## Mg₈Ca₂₄Si₅P₁₅ (space group No. 11)
ML-HSE06 results
estimated band gap: 0.04 eV